Learned estimates of DFT results (not first-principles results)

Calculations on At₃MoO₇P in C2/m, monoclinic (at 300 kelvin) with ML-DFT-r2SCAN yield an isotopically pure lattice thermal conductivity of 1.59 W/(m K).
Calculations on BaGa4Sn2Rh2S9 in P-1 (at 300 K) with ML-DFT-r2SCAN yield an isotopically pure lattice thermal conductivity of 1.87 W/(m K).
Calculations on C₂LaNaO₆ in C2/c, monoclinic (at 300 kelvin) with ML-DFT-r2SCAN yield an isotopically pure lattice thermal conductivity of 1.63 W/(m K).
Calculations on B₂S₃ in P6̄2c, hexagonal (at 300 kelvin) with ML-r2SCAN+rVV10 yield an isotopically pure lattice thermal conductivity of 10.0 W/(m K).
Calculations on CaO₆Pd₃Sr₂ in Fmmm, orthorhombic (at 300 kelvin) with ML-DFT-r2SCAN yield an isotopically pure lattice thermal conductivity of 3.08 W/(m K).
Calculations on GeO₆Te₂ in P2₁/c, monoclinic (at 300 kelvin) with ML-DFT-r2SCAN yield an isotopically pure lattice thermal conductivity of 7.4 W/(m K).
Calculations on La2O2(SeO4) in C2/c (at 300 K) with ML-DFT-r2SCAN yield an isotopically pure lattice thermal conductivity of 3.6 W/(m K).
Calculations on Hf₂PbRb₂Te₆ in F4̄3m, cubic (at 300 kelvin) with ML-r2SCAN+rVV10 yield an isotopically pure lattice thermal conductivity of 0.56 W/(m K).
Calculations on Ga₂MgTe₄ in I4̄, tetragonal with ML-r2SCAN+rVV10 yield a mean lattice thermal conductivity with one isotope of each element at 300 K by the Boltzmann equation in r2SCAN of 4.3 W/(m K).
Calculations on ordered Cd₀.₅Mg₀.₅Te in Pna2₁, orthorhombic (at 300 kelvin) with ML-r2SCAN+rVV10 yield an isotopically pure lattice thermal conductivity of 3.6 W/(m K).
With ML-DFT-r2SCAN, we obtain for TiWFe4Al2 in I41/amd (temperature: 300) a mean lattice thermal conductivity with one isotope of each element at 300 K by the Boltzmann equation in r2SCAN of 42 W/(m K).
With ML-DFT-r2SCAN, we obtain for BaPSbSr₂ in P31c, trigonal (temperature: 300) a mean lattice thermal conductivity with one isotope of each element at 300 K by the Boltzmann equation in r2SCAN of 1.29 W/(m K).